# ML estimates for known or invented materials (not calculations)

At the ML-DFT (r2SCAN) level, Sr2La2AlGe3 (P-3m1) shows a bulk modulus K of 46.3 GPa.

At the ML-r²SCAN+U level, TiCl3O9 (Cc) shows a bulk modulus K of 17.4 GPa.